Calculated results with some random noise added

1. monoclinic HfO2, Sn_Hf-Zr_Hf pair: approximate HSE06 binding energy (Fermi level at mid-gap) 0 eV